Machine-learning estimates, not calculations

With estimated HSE06, we obtain for B on Si's site next to La on Si's site in hafnon (HfSiO4) (remark: shallow levels aren't counted) a +2/+1 thermodynamic level (from VBM) of 0.52 eV.
With estimated HSE06, we obtain for the Ta_In substitutional defect next to substitutional Y on the Ga site in crystalline InGaZnO4, with Ga and Zn ordered in rows a binding energy (positive if they attract) (Ta_In(+2) + Y_Ga(0) → Ta_In–Y_Ga(+2)) of 0.17 eV.
With ML-estimated HSE06, we obtain for a complex of B at a Ga site and Hf on the Ga site in wurtzite GaN a binding energy (positive if they attract) (between neutral defects) of 0.16 eV.
Calculations on a complex of carbon on the oxygen site and a nitrogen atom occupying an oxygen site in beta-Ga2O3 (C2/m) with ML-estimated HSE06 yield a complex binding energy with E_F at the host's own trapped hole's level of -1.94 eV.
With ML-estimated r2SCAN, we obtain for interstitial Sn atoms carrying total charge +2 in tetragonal ZrO2 a migration barrier of 1.78 eV.
With surrogate HSE06, we obtain for Re on Zr's site next to Y on Hf's site in Hf0.5Zr0.5O2 in hafnia's polar orthorhombic form, with Hf and Zr in alternate (001) planes (remark: shallow levels aren't counted) a +1/0 level relative to the VBM of 2.95 eV.
With ML-predicted HSE06, we obtain for F on O's site next to Sb on Al's site in α-Al2O3 (remark: shallow levels aren't counted) a thermodynamic charge transition level (+1/-1) from the valence band of 6.34 eV.
Calculations on an interstitial Cl atom neighboring an interstitial vanadium atom in diamond cubic Si with surrogate HSE06 hybrid DFT yield an E_bind (Clᵢ⁺¹ + vanadiumᵢ⁺¹ ⇌ (Clᵢ-vanadiumᵢ)⁺², > 0 is attractive) of 0.53 eV.
With ML-predicted HSE06, we obtain for Ga on P's site next to interstitial Ni in zinc-blende InP (F-43m) (remark: shallow levels aren't counted) a E_C − ε(+2/+1) of 1.12 eV.
With surrogate HSE06, we obtain for Fe substituting for Cu beside a Be atom occupying a Cu site in cuprite Cu2O a defect-pair binding energy for Be_Cu(+1) + Fe_Cu(0) → Be_Cu–Fe_Cu(+1) of 0.19 eV.
Calculations on Nb on the Al sublattice with a single Fe atom replacing Al as its nearest neighbour in wurtzite AlN (P63mc) with estimated HSE06 yield a binding energy (positive if they attract) (Fe_Al(0) + Nb_Al(+1) → Fe_Al–Nb_Al(+1)) of 0.96 eV.
With ML-predicted HSE06, we obtain for a single Mg atom replacing C in the first coordination shell of substitutional S on the Si site in 4H-SiC an energy gain upon Mg_C(-2) + S_Si(0) → Mg_C–S_Si(-2) of 1.95 eV.
With surrogate HSE06, we obtain for one F atom in an interstitial position in the first coordination shell of Cd occupying one W site in bulk 2H-WS2 a neutral-state association energy of 0.54 eV.
Calculations on S on the O sublattice with B occupying one Hf site as its nearest neighbour in baddeleyite-type HfO2 with ML-estimated HSE06 (remark: shallow levels aren't counted) yield a depth of the -2/-3 level below the CBM of 0.16 eV.
With ML-predicted r2SCAN, we obtain for vacancy-assisted C on O sites (with V_O) with charge 0 in bixbyite In2O3 a migration barrier of 2.11 eV.
With ML-predicted HSE06, we obtain for the Cl-on-C substitution directly beside an extra Co atom between lattice sites in C (Fd-3m) a binding energy (positive if they attract) (Cl_C(-1) + Co_i(0) → Cl_C–Co_i(-1)) of 3.97 eV.
With ML-predicted HSE06, we obtain for the Zr-on-Ce substitution and the Cl_O substitutional defect side by side in fluorite CeO2 an energy gain upon Cl_O(+3) + Zr_Ce(0) → Cl_O–Zr_Ce(+3) of 0.67 eV.
With ML-estimated HSE06, we obtain for B on Si's site next to I on N's site in orthorhombic Si2N2O a binding energy (attraction positive) for B_Si(-1) + I_N(+2) → B_Si–I_N(+1) of 3.01 eV.
With estimated r2SCAN, we obtain for the interstitial Sb atom in the +5 charge state in LiTaO3 (R3c) (rhombohedral) a migration barrier of 3.53 eV.
Calculations on Be(Nb) diffusing via V(Nb) in bcc Nb with ML-estimated r2SCAN yield a long-range migration barrier of 0.93 eV.
Calculations on Cu at a site normally held by Ge with a single Cu interstitial as its nearest neighbour in zinc-blende SiGe (an ordered alloy) with ML-HSE06 (remark: shallow levels aren't counted) yield a E(-1/-2) − E_VBM of 0.77 eV.
With ML-predicted r2SCAN, we obtain for interstitially diffusing P in the -1 charge state in wurtzite ZnO a rate-limiting migration barrier of 1.12 eV.
With ML-HSE06, we obtain for Ge in place of one Be atom paired with Na on the Be site in wurtzite BeO (P63mc) (remark: shallow levels aren't counted) a +1/-1 ionization level above the VBM of 5.68 eV.
With ML-HSE06, we obtain for Be(i), q = +2 in BAs (zinc-blende) a migration energy of 1.11 eV.
With surrogate HSE06, we obtain for Nb on W's site next to interstitial C in bulk 2H-WSe2 a binding energy of the complex formed via Nb_W(-1) + C_i(0) → Nb_W–C_i(-1) of 0.26 eV.
With ML-predicted HSE06, we obtain for the Mg_B substitutional defect adjacent to an extra Fe atom between lattice sites in cubic BN a pair binding energy for a Fermi level at the conduction band's bottom of 0.51 eV.
With ML-estimated HSE06, we obtain for migration of interstitial Zr in ZnS (F-43m) (zinc-blende, charge 0) a migration barrier of 1.34 eV.
Calculations on In(i), q = +1 in TiO2 (anatase) with ML-HSE06 yield a migration energy of 0.88 eV.
With ML-HSE06, we obtain for the Ga_Ge-Zn_Ge pair in diamond-cubic Ge (Fd-3m) a binding energy (positive if they attract) (between neutral defects) of -0.11 eV.
With ML-estimated HSE06, we obtain for vacancy-mediated As diffusion in ZrSiO4 (I41/amd) (zircon-type, on O's site, paired with a vacancy of O, charge +3) an activation energy for migration of 2.62 eV.
Calculations on the 0 state of Pd on interstitial sites in La2O3 (hexagonal) with ML-r2SCAN yield a rate-limiting migration barrier of 0.59 eV.
With surrogate HSE06, we obtain for a nearest-neighbor pair of a missing O atom and Mo at a La site in rhombohedral LaAlO3 a Fermi-level-dependent binding energy at the conduction band's bottom of 0.66 eV.